Surrogate-model predictions for real and hypothetical materials (not calculations)

| crystal | symmetry | case | functional | E_surf [J m⁻²] |
|---|---|---|---|---|
| ScB(0001) surface | R-3m, no. 166 | - | ML-DFT (r2SCAN) | 1.1 |
| Cu3Ni | I4/mmm | (001) surface | ML-DFT (r2SCAN) | 2.0 |